Estimates for ideal, clean interfaces

bcc V(100)/tetragonal AgAlSe₂(101) stack; estimated r²SCAN+rVV10 (remark: this method failed a lab check: work of separation); work of separation: 2.38 J/m²
cubic ZrIr₃(100)/fcc Ag(100) stack; estimated r²SCAN+rVV10; work of separation: 3.8 J/m²
cubic Ba₃SnO(110)/tetragonal CoPt(101) stack; estimated r²SCAN+rVV10; work of separation: 1.42 J/m²
Cmcm Pd3S(111) on P4/mmm SrNb4O6(001); estimated r²SCAN+rVV10; work of separation: 1.81 J/m²